compound  space group  system  theory  remark  result
Ge3P4  P-43m  (110) surface, from the bulk band edges  ML-HSE06  -  IP 5.41 eV
Pd7Ir2  P-31m  -  ML-vdW-DF-cx  -  estimated bandgap 0.00 eV
TiC(100)–1L SnS interface  -  -  ML-r2SCAN+rVV10  -  work of separation without relaxation 0.70 J/m²
monolayer GaSe on ZrC(100)  -  -  ML-r2SCAN+rVV10 with HSE06 band edges  this method failed a lab check  n-type SBH 0.51 eV
Cs4GaAlSb4  Pnma  -  ML-r2SCAN  -  static dielectric constant κ 10.4
Tl3PtNbO5  Cm  (1 0 1) facet  ML-r2SCAN  -  surface energy γ 0.38 J/m²
YAgGe2Se4  Fmm2  Va(Ge)  ML-DD-RSH-CAM  further charges may be stable  acceptor ionization energy (0/-1) 0.00 eV
Cr2C  P-31m  Cr migration by the interstitial mechanism, path: the easiest  ML-r2SCAN on a learned potential's paths  -  migration barrier 0.92 eV
InPtC9Te2  Fmmm  -  ML-LDA  -  ΔHf -0.05 eV atom⁻¹
Nb2VC2  R3m  -  ML-r2SCAN  -  shear modulus of elasticity 139 GPa
non-crystalline AlSiLaOxNy (Al:Si:La = 50:38:12, O:N = 61:39)  -  -  ML-r2SCAN  a learned potential made the glass  form. energy -2.35 eV atom⁻¹
ZrRh2SnSb2  P-4m2  (1 1 3) facet  ML-r2SCAN+rVV10  -  surface energy γ 1.57 J/m²